# A fitted model's guesses for known or invented materials (not calculations)

## LiGa2ZrTa3S13 (P2_1, No. 4)
ML-HSE06 results
estimated VBM–CBM gap: 1.6 eV

## BeSe2O7 (Cccm, No. 66)
ML-HSE06 results
estimated VBM–CBM gap: 5.2 eV

## MgHgS2 (I-42d, No. 122)
ML-HSE06+D3 results
estimated VBM–CBM gap: 2.4 eV

## CrSnAs (P2_1/c, No. 14)
ML-HSE06 results
estimated VBM–CBM gap: 0.0 eV

## Mg2SnSiAs4 (I-4, No. 82)
ML-G0W0 with spin-orbit coupling results
estimated VBM–CBM gap: 2.0 eV

## Sr3TcH7 (P3, No. 143)
ML-HSE06 results
estimated VBM–CBM gap: 2.5 eV

## K13Cs15Te14 (P3)
ML-HSE06+D3 results
estimated VBM–CBM gap: 2.6 eV

## AcInO2Se (P2_1/m, No. 11)
ML-HSE06 results
estimated VBM–CBM gap: 2.6 eV

## NdCe5N6 (C2/m, No. 12)
ML-HSE06 results
remark: 4f levels left out
estimated VBM–CBM gap: 0.0 eV

## Rb2CaAs4 (Pmmn, No. 59)
ML-HSE06 results
estimated VBM–CBM gap: 1.1 eV

## Cs2NiPd6 (C2/m, No. 12)
ML-HSE06 results
estimated VBM–CBM gap: 0.0 eV

## SrAu2InAl (P4/nmm)
ML-HSE06 results
estimated VBM–CBM gap: 0.0 eV

## Ti10ON10 (P4/mmm, No. 123)
ML-HSE06 results
estimated VBM–CBM gap: 0.0 eV

## La6Hf3Si6SnO18 (P2_1, No. 4)
ML-DD-RSH-CAM with spin-orbit coupling results
estimated VBM–CBM gap: 1.5 eV

## Ca3Be2(HPO4)2(PO4)2·4H2O (P-1)
ML-HSE06 results
estimated VBM–CBM gap: 7.4 eV

## GaPSe2S2 (C2, No. 5)
ML-HSE06 results
estimated VBM–CBM gap: 2.7 eV